Compound, Symmetry, Theory, Real permittivity ε′ at 633 nm
tetragonal Ir6 Ti1 Y1, P4/mmm, ML-DFT (r2SCAN), 0
hexagonal Cr6 Cu6 Na1 Se12 Sr1, P6₃mc, ML-DFT (r2SCAN), 11
monoclinic As1 Ca1 Hf1 Pd1, P2₁/m, ML-DFT (r2SCAN), 7
orthorhombic Ge2 Rh1 Ti3, Immm, ML-DFT (r2SCAN), 1
trigonal Ca3 Cu3 Pd2 Rh2 Sn5, P3m1, ML-DFT (r2SCAN), -7
orthorhombic ordered HfAl₁.₅Ga₀.₅, Pmm2, ML-DFT (r2SCAN), 6
PdCu4AuSb, I4/mmm, ML-DFT (r2SCAN), -10
TiHf4C3N2, R-3m, ML-DFT (r2SCAN), 0
tetragonal Au1 C1 Ti3, I4/mcm, ML-DFT (r2SCAN), 7
Zr2Nb3TaN6, C2/m, ML-DFT (r2SCAN), -19
MgW2Ni, R3m, ML-DFT (r2SCAN), 3
monoclinic Cu7 Ga3, C2/m, ML-DFT (r2SCAN), -13
orthorhombic Ca3 Cu2 Zn3, Cmcm, ML-DFT (r2SCAN), -13
Nb5PdRh4, P4/mmm, ML-DFT (r2SCAN), -3
cubic Al1 As12 O20, I23, ML-DFT (r2SCAN), 5
tetragonal Fe3 Ga1 Ni4, P4/mmm, ML-DFT (r2SCAN), -5
SeAsTe3, P21/m, ML-r2SCAN+rVV10, 4
cubic Mg1 Pt2 Zr1, Fm3̄m, ML-DFT (r2SCAN), -4
YRhBGe2, I-4m2, ML-DFT (r2SCAN), 2
cubic Ag1 Cd1 Pd1 Y1, F4̄3m, ML-DFT (r2SCAN), -8
tetragonal La3 Zn4, I4/mmm, ML-DFT (r2SCAN), -11
orthorhombic Ba2 Pd1, Pnnm, ML-DFT (r2SCAN), -4
rhombohedral Ca2 Ir1 Ru4 Y1 Zn5, R3̄m, ML-DFT (r2SCAN), -6
Zr3Sc3MnIr3Pd2, Amm2, ML-DFT (r2SCAN), 0
NbSiB5Mo2, Pm, ML-DFT (r2SCAN), 0
Ba2Al2As2P, C2/m, ML-r2SCAN+rVV10, 9
orthorhombic Hg1 Mn2 Mo1 Ta1 Zn3, Imm2, ML-DFT (r2SCAN), 5
hexagonal Al2 Ru1 Si6, P6̄2m, ML-DFT (r2SCAN), 10
tetragonal Sb1 Te4 Y5, I4/mmm, ML-DFT (r2SCAN), 2
rhombohedral Bi1 Ge10 La1, R3̄, ML-DFT (r2SCAN), 11
InTi2, Cmmm, ML-DFT (r2SCAN), 2
Sc2Ir6P, Fm-3m, ML-DFT (r2SCAN), 14